Values estimated by a neural network for possibly hypothetical materials

We ran ML-DFT (r2SCAN) on the (100) Cr(SeH)₂Br surface (P2₁/m) and found that its IP is 5.80 eV.
We ran ML-DFT (r2SCAN) on the (0001) Sc₂BAs₃O₁₂ surface (P6₃/m) and found that its IP is 7.01 eV.
When the (001) CsAlTe₂ surface (C2/c) is calculated with ML-DFT (r2SCAN), the IP is 4.71 eV.
When the (114) CaSn₄Te₅ surface (Immm) is calculated with ML-DFT (r2SCAN), the IP is 4.41 eV.
We ran ML-r2SCAN+rVV10 on the (0001) Sr₅N₃Br surface (P6₃/mcm) and found that its IP is 3.35 eV.
We ran ML-DFT (r2SCAN) on the (210) surface of CaAg2Te2 (Pnma) and found that its IP is 4.93 eV.
When the (112̄0) Cs₃KYMgBr₉ surface (R3) is calculated with ML-DFT (r2SCAN), the IP is 6.43 eV.
We ran ML-DFT (r2SCAN) on the (011) Mg₂P₂Se₆ surface (P2₁/c) and found that its IP is 6.08 eV.
When the (001) Na₄CaP₂ surface (P2₁/m) is calculated with ML-r2SCAN+rVV10, the IP is 2.64 eV.
When the (102) BaGaAsPo surface (I2₁2₁2₁) is calculated with ML-r2SCAN+rVV10, the IP is 4.17 eV.
We ran ML-DFT (r2SCAN) on the (010) KMgP surface (Aea2) and found that its IP is 2.39 eV.
We ran ML-DFT (r2SCAN) on the (100) surface of Li2ZnSiS4 (I-4) and found that its IP is 6.44 eV.
When the (203̄) Hg₂Ca₂TeSe₃ surface (C2) is calculated with ML-r2SCAN+rVV10, the IP is 5.58 eV.
When the (20-1) surface of HfSn3O8 (P2/m) is calculated with ML-DFT (r2SCAN), the IP is 7.76 eV.
When the (120) surface of RbNiH9C2O10 (P-1) is calculated with ML-r2SCAN+U, the IP is 5.66 eV.
When the (3̄14) BaCa₂H₂₄C₂₄O₂₄ surface (P1) is calculated with ML-r2SCAN+rVV10, the IP is 6.03 eV.